R-3m BaGeF6(11-20) on Fm-3m NaF(100) by ML-r2SCAN+rVV10 with HSE06 band edges => valence-band edge of the film above that of the substrate -1.24 eV
P4mm BaTiO3(110) on Pnnm RuP2(010) by ML-r2SCAN+rVV10 with HSE06 band edges => valence-band edge of the film above that of the substrate -2.21 eV
R-3m AgScO2(01-12) on R-3m LaCuO2(11-20), fit 2 by ML-r2SCAN+rVV10 with HSE06 band edges => valence-band edge of the film above that of the substrate -0.40 eV
P6₃/mmc WS₂(0001) deposited on P3̄m1 SrZn₂As₂(101̄1) by ML-r2SCAN+rVV10 with HSE06 band edges => valence-band edge of the film above that of the substrate -1.24 eV
Pnma GdAlO₃(100) deposited on I4/mcm TlSe(100) by ML-r2SCAN+rVV10 with HSE06 band edges (remark: 4f levels left out) => valence-band edge of the film above that of the substrate -2.54 eV
I4/mmm Rb₂HgO₂(001) deposited on Fm3̄m HfO₂(110), coincidence cell 2 by ML-r2SCAN+rVV10 with HSE06 band edges => valence-band edge of the film above that of the substrate 0.25 eV
Cmc2₁ Bi₂SiO₅(100) deposited on I4̄2d SiO₂(001), coincidence cell 2 by ML-r2SCAN+rVV10 with HSE06 band edges => valence-band edge of the film above that of the substrate 1.62 eV
Pm3̄m SrTiO₃(110) deposited on F4̄3m TaRuSb(110) by ML-r2SCAN+rVV10 with HSE06 band edges => valence-band edge of the film above that of the substrate -3.02 eV
P3̄m1 Pr₂O₂Se(0001) deposited on P3̄m1 HfS₂(0001) by ML-r2SCAN+rVV10 with HSE06 band edges (remark: 4f levels left out) => valence-band edge of the film above that of the substrate 1.48 eV
P4₂/mnm SnO₂(100) deposited on Pm3̄m SrTiO₃(110) by ML-r2SCAN+rVV10 with HSE06 band edges => valence-band edge of the film above that of the substrate -0.60 eV
P4̄m2 CdZnTe₂(001) [zincblende (100)] deposited on F4̄3m GaAs(100) by ML-r2SCAN+rVV10 with HSE06 band edges => valence-band edge of the film above that of the substrate -0.33 eV
P4₂/mnm SnO₂(100) deposited on Immm Sr₂PdO₃(001) by ML-r2SCAN+rVV10 with HSE06 band edges => valence-band edge of the film above that of the substrate -2.66 eV
Fm3̄m RbF(100) deposited on Immm CsO(011), coincidence cell 2 by ML-r2SCAN+rVV10 with HSE06 band edges => valence-band edge of the film above that of the substrate -4.87 eV
P63/mmc BaNiO3(10-10) on C2/m SrBi2O4(100) by ML-r2SCAN+rVV10 with HSE06 band edges => valence-band edge of the film above that of the substrate -0.56 eV
Pnma BaCu2Se2(101) on 6H SiC(10-10) by ML-r2SCAN+rVV10 with HSE06 band edges => valence-band edge of the film above that of the substrate 0.78 eV
P4/nmm Ba₂OTe(001) deposited on Pmc2₁ ScAlN₂(010) [wurtzite (10-10)] by ML-r2SCAN+rVV10 with HSE06 band edges => valence-band edge of the film above that of the substrate -0.05 eV
R3̄m RbLaO₂(101̄4) deposited on Pm3̄m CsCl(110), coincidence cell 2 by ML-r2SCAN+rVV10 with HSE06 band edges => valence-band edge of the film above that of the substrate 1.87 eV
Pbca PdS₂(001) deposited on F4̄3m SiC(110) by ML-r2SCAN+rVV10 with HSE06 band edges => valence-band edge of the film above that of the substrate 1.30 eV
Pnma MoO₃(100) deposited on Pm3̄m SrMnO₃(100) by ML-r2SCAN+rVV10 with HSE06 band edges => valence-band edge of the film above that of the substrate -1.49 eV
F4̄3m TiCoSb(100) deposited on P4̄m2 HgCdTe₂(100) [zincblende (110)] by ML-r2SCAN+rVV10 with HSE06 band edges => valence-band edge of the film above that of the substrate 0.04 eV
Pnma LaGaO₃(001) deposited on C2/m MgV₂O₆(001) by ML-r2SCAN+rVV10 with HSE06 band edges => valence-band edge of the film above that of the substrate 0.22 eV
P3̄m1 Hf₂N₂S(011̄1) deposited on P2₁ Te₂O₅(001) by ML-r2SCAN+rVV10 with HSE06 band edges => valence-band edge of the film above that of the substrate 2.62 eV
Cmcm InBr(111) deposited on I4̄2d AgInSe₂(101) by ML-r2SCAN+rVV10 with HSE06 band edges => valence-band edge of the film above that of the substrate 0.58 eV
I4̄3m Li₃NbO₄(100) deposited on Pnma LaLuO₃(111) by ML-r2SCAN+rVV10 with HSE06 band edges => valence-band edge of the film above that of the substrate -1.15 eV
Cmcm CaSO₄(010) deposited on Pm3̄m Na₃OCl(100) by ML-r2SCAN+rVV10 with HSE06 band edges => valence-band edge of the film above that of the substrate -2.55 eV
I4̄2d AgAlTe₂(101) deposited on P3̄m1 BaMg₂P₂(101̄1) by ML-r2SCAN+rVV10 with HSE06 band edges => valence-band edge of the film above that of the substrate -0.30 eV
R3̄c Ba₃W₂O₉(011̄2) deposited on Fm3̄m MgO(100), coincidence cell 2 by ML-r2SCAN+rVV10 with HSE06 band edges => valence-band edge of the film above that of the substrate -1.06 eV
R-3m CuAlO2(01-12) on I-42d ZnGeAs2(100) by ML-r2SCAN+rVV10 with HSE06 band edges => valence-band edge of the film above that of the substrate -1.53 eV
R3̄ CaMgC₂O₆(101̄4) deposited on R3̄m CuCrO₂(11̄02) by ML-r2SCAN+rVV10 with HSE06 band edges => valence-band edge of the film above that of the substrate -2.79 eV
Fm3̄m MgS(100) deposited on R3̄c Al₂O₃(0001) by ML-r2SCAN+rVV10 with HSE06 band edges => valence-band edge of the film above that of the substrate 2.24 eV
F4̄3m CdSe(100) deposited on R3̄m Cs₂O(0001) by ML-r2SCAN+rVV10 with HSE06 band edges => valence-band edge of the film above that of the substrate -1.35 eV
R3m MoS₂(0001) deposited on Cmcm TlI(111) by ML-r2SCAN+rVV10 with HSE06 band edges => valence-band edge of the film above that of the substrate -0.15 eV